Y2LiRbO4 (#63) | ML-r2SCAN | valence band DOS mass: 6.9 m₀
HfZnSr2O5 (#36) | ML-r2SCAN+rVV10 | mh* along c: 3.7 m₀
SbAl4Ga2 (#65) | ML-r2SCAN | spectral width of the hyperbolic regime: 0.000 eV
Cu3TaSe4 (100) (P-43m)/Cu3NbS4 (100) (P-43m) interface | ML-r2SCAN+rVV10 | minimum interfacial distance: 2.31 angstrom
DyPt4In4 (P3m1) | ML-r2SCAN | plasma frequency along the direction where it is highest: 5.48 eV
NiMnCaP2 (#119) | ML-r2SCAN | ε2^inter(0.5 eV): 27.1
Cr15Mg4SeS24 (#13) | ML-r2SCAN | ε2^inter(1.25 eV): 2.40
K2ZrGe2O7 (C2/c) | ML-r2SCAN shifted to the HSE06 gap | direct contribution to the absorption coefficient at 589 nm: 0.0 per μm
CoAu5Zn6 (Cc) | ML-r2SCAN | bare conduction-electron plasma energy Ep: 5.38 eV
Sn3NiMgSrGe (#2) | ML-r2SCAN | ε2^inter(1 eV): 37.4
Rh2Y2Sb (#15) | ML-r2SCAN | Fermi-level density of states: 0.549 per eV per atom
InNi4Ca2Sb3 (#115) | ML-r2SCAN | cohesive energy of the solid: 3.81 eV atom⁻¹
SrK2P2O7 (#14) | ML-r2SCAN | bulk/shear modulus ratio: 1.87
GaClF2 (#74) | ML-r2SCAN | zero-point energy (ZPE): 49.4 meV per atom
amorphous B-Hf-Al-O (cation ratio B:Hf:Al = 50:28:22) | ML-r2SCAN with HSE06's shift (remark: a learned potential made the glass; this method failed a lab check) | index of refraction at 633 nm: 1.734
Y2LaNa3S6 (#12) | ML-r2SCAN shifted to the HSE06 gap + SOC | direct contribution to the absorption coefficient at 589 nm: 0.0 per μm